Estimated by a model fitted to DFT

{"formula": "Sc3InN (100) [Pm-3m] on top of SnO2 (100) [P4_2/mnm]", "xc": "estimated r2SCAN+rVV10", "remark": "this method failed a lab check: work of separation", "work of separation (WoS) [J/m²]": 4.8}
{"formula": "film of Be (0001) on ScPO4 (100)", "xc": "estimated r2SCAN+rVV10", "remark": "this method failed a lab check: a work of adhesion's change between two substrates", "interfacial cleavage energy [J/m²]": 0.5}